According to ML-r2SCAN+rVV10, the BeO(101̄0) (wurtzite type)–Pt(111) interface (remark: this method failed a lab check) has a contact angle of 128 degrees.

At the ML-r2SCAN+rVV10 level, the Ta₃N₅(110) (pseudobrookite type)–Pt₃Sn(111) interface (remark: this method failed a lab check) shows a contact angle of 96 degrees.